Output of a DFT surrogate for possibly hypothetical materials (not first-principles results):

| formula | method | remark | barrier height Φ_Bn [eV] |
|---|---|---|---|
| TaN(110)–monolayer SnS interface | ML-r2SCAN+rVV10 with HSE06 band edges | this method failed a lab check | 1.06 |
| Ta(111)–monolayer ZrSe2 interface | ML-r2SCAN+rVV10 with HSE06 band edges | this method failed a lab check | 0.41 |
| Sn(101)–monolayer Bi2Te3 interface | ML-r2SCAN+rVV10 with HSE06 band edges | this method failed a lab check | -0.65 |
| Cu3Au(111)–monolayer arsenene interface | ML-r2SCAN+rVV10 with HSE06 band edges | this method failed a lab check | 0.66 |
| Mo(100)–monolayer MoTe2 interface | ML-r2SCAN+rVV10 with HSE06 band edges | this method failed a lab check | 0.68 |
| Tl(10-10)–monolayer WSSe (Se side down) interface | ML-r2SCAN+rVV10 with HSE06 band edges | this method failed a lab check | 0.59 |
| Ca2N–monolayer GaS interface | ML-r2SCAN+rVV10 with HSE06 band edges | this method failed a lab check | 0.34 |
| AuAl2(111)–monolayer MoSi2N4 interface | ML-r2SCAN+rVV10 with HSE06 band edges | this method failed a lab check | 0.35 |